Formula & Symmetry & Case & Method & Remark & Result \\
\hline
amorphous Hf97Ta3 oxide & - & - & ML-r²SCAN with HSE06's shift & a learned potential made the glass; this method failed a lab check & predicted optical band gap (Tauc) 5.3 eV \\
K$_2$ZnNiF$_6$ & #1 & - & ML-r²SCAN+U & - & formation energy per atom -2.7 eV per atom \\
LaPaSe4 & R-3m & (0001) surface, from the bulk band edges & ML-HSE & - & ionization energy 6.3 eV \\
Mn$_5$Zn$_3$Cd$_2$Se$_5$S$_5$ & #4 & neutral missing Mn atom, Mn-rich & ML-r²SCAN+rVV10 & - & formation energy E$_f$ 3.5 eV \\
hexagonal LiPd(0001) contact to cubic FeS$_2$(100) & - & - & ML-r²SCAN+rVV10 with HSE06 band edges & this method failed a lab check & Schottky barrier height for electrons 0.4 eV \\
amorphous Si48B41Co11 oxide & - & - & ML-r²SCAN+rVV10 & a learned potential made the glass & formation energy -2.7 eV per atom \\
C$_{10}$H$_{16}$MoAs$_6$ & #2 & - & ML-r²SCAN+rVV10 & - & CBM effective mass 4 m_0 \\
Os(0001)/molybdenum disilicide-type WSi$_2$(001) stack & - & - & ML-r²SCAN+rVV10 & this method failed a lab check & interfacial cleavage energy 4.8 J/m^2 \\